Surrogate-model predictions

1. beta-Ga2O3, C_O-Mo_Ga pair: surrogate DFT-HSE06 binding energy (positive if they attract) (between neutral defects) 0.9 eV
2. m-HfO2, Ag_Hf-Sc_Hf pair: ML-DFT-HSE06 binding energy (positive if they attract) (Ag_Hf(-1) + Sc_Hf(-1) → Ag_Hf–Sc_Hf(-2)) 0.13 eV